Estimates, from a fitted model

Table. ML-estimated fundamental gap [eV].
BaAg0.05SnCu1.95S4 [P3_121, No. 152] 1.98
Na2In2SiTe6 1.76
CsSnI1.1Cl1.9 2.01
Ta2GeTe4 0.13
CdAgB3O6 3.75
ZnGaAsS 2.12
AlSe0.21O0.79 2.84
Cs4V2S11 1.83